Estimates from a network trained on simulations (not first-principles results).

crystal	symmetry	method	Fermi-level density of states [per eV per atom]
Y2MgSi2	No. 127	ML-DFT-PBEsol	0.305